However they are worded, all statements below give machine-learned estimates of the named method's results, not calculations or measurements. Some random noise has been added.

We report the ML-DFT (r2SCAN) relaxed film-substrate work of separation for Cr(110)/NbO(110) (niobium monoxide type) with a sheet density of 2.7e14 hydrogen atoms per cm² between film and substrate (remark: not checked against measurements) as 3.23 J/m^2.
The relaxed work of adhesion for Sb(0001) deposited over magnesium at a coverage of 3/4 ML on CoSi₂(110) (fluorite type) (remark: this method has passed no lab check, and failed one on pairs that react), according to ML-r²SCAN+rVV10, is 1.2 J/m^2.
The ML-r²SCAN+rVV10 data give the relaxed film-substrate work of separation for an overlayer of Ir(111) on KCl(001) (rock salt type) with an amount of sulfur equivalent to 0.13 ML at the buried interface (remark: this method failed a lab check: a work of adhesion's change between two substrates) as 0.33 J/m^2.
The short answer is that the ML-r²SCAN+rVV10 relaxed work of separation for the interface between Rh(111) and OsO₂(101) (rutile type) containing nitrogen impurities at 1.1e15 cm⁻² (remark: this method has passed no lab check, and failed one on pairs that react) is 1.0 J/m^2.
Result for the Cu(111)/HfO₂(111) (baddeleyite structure) interface after the addition of 2/3 ML of boron (remark: not checked against measurements), ML-DFT (r2SCAN) level, interfacial work of separation (both surfaces relaxed, impurity retained by the one that binds it more strongly): 1.0 J/m^2.
